{"compound": "GaSb0.875As0.125/In0.4375Ga0.5625As0.75Sb0.25 heterojunction, strained to InP (001)", "method": "ML-HSE06 + SOC", "remark": "this method failed a lab check", "conduction band discontinuity ΔEc (positive if higher in In0.4375Ga0.5625As0.75Sb0.25) [eV]": -0.7}
{"compound": "Zr3Sn2PtO10", "space_group": "I4mm", "method": "ML-r²SCAN", "predicted Eg [eV]": 0.5}
{"compound": "tetragonal N9Sn", "space_group": "P4/m", "system": "(111) slab", "method": "ML-r²SCAN", "surface formation energy [J m⁻²]": 0.1}
{"compound": "triclinic K11In(PO4)4", "space_group": "P1", "method": "ML-r²SCAN+rVV10", "hole effective mass [m0]": 14}